| crystal | space group | case | theory | remark | result |
|---|---|---|---|---|---|
| Sr2Ta3NbO12 | I4/mmm | (112) face | ML-DFT-r2SCAN | - | ionization potential (IP) 6.54 eV |
| film of Pt3Sn(111) on YF3(111) | - | - | ML-r2SCAN+rVV10 | this method failed a lab check | W_sep 0.56 J/m2 |
| IrCd3 on amorphous Al2O3 | - | - | ML-DFT-r2SCAN | a learned potential made the glass | unrelaxed interfacial separation energy per unit area 0.68 J/m2 |
| CoSi2(110)/ML WSe2 | - | - | ML-r2SCAN+rVV10 with HSE06 band edges | this method failed a lab check | electron Schottky barrier 0.86 eV |
| La2MnC4 | Ibam | - | ML-DFT-r2SCAN | - | incompressibility 112 GPa |
| melt-quenched amorphous PbNH (atomic ratio Pb:N:H = 52:12:36, 2.505 g/cm3) | - | - | ML-r2SCAN+rVV10 | a learned potential made the glass | formation energy E_f 0.00 eV atom⁻¹ |
| melt-quenched amorphous Al33.2Y6.8O60 | - | - | ML-DFT-r2SCAN | a learned potential made the glass | zero-frequency dielectric constant 10.2 |
| CaHg2MnSe4 | I422 | - | ML-DFT-r2SCAN | - | mh* 0.97 mₑ |
| C2H8AuBrN4S2 | C2/c | - | ML-r2SCAN+rVV10 | - | mh* 2.68 mₑ |
| cubic LiZn(110) with a tetragonal V3B2(100) overlayer | - | - | ML-r2SCAN+rVV10 | this method failed a lab check | W_sep 3.01 J/m2 |
| NaLaPb2 | P4/mmm | (111) face | ML-DFT-r2SCAN | - | E_surf 0.56 J/m2 |
| LaBiMgSiO6 | R3 | - | ML-DFT-r2SCAN | without LO-TO splitting | highest optical phonon frequency at Γ 792 cm^-1 |
| Lu2Nb2V2HgO14 | P-1 | Au on the O site | ML-r2SCAN with HSE06 band edges | further charges may be stable | charge-state transition level (+1/0) referenced to the VBM 2.77 eV |
| amorphous barium tungsten silicon phosphorus oxide (Ba0.64W0.15Si0.15P0.06O1.54) | - | - | ML-r2SCAN+rVV10 | a learned potential made the glass | density ρ 5.31 g/cm3 |
| BaY2Zn6 | P6/mmm | - | ML-DFT-r2SCAN | - | shear modulus 25.1 GPa |
| YSe deposited on β-Ga2O3(001) | - | - | ML-DFT-r2SCAN | - | interfacial energy -2.96 J/m2 |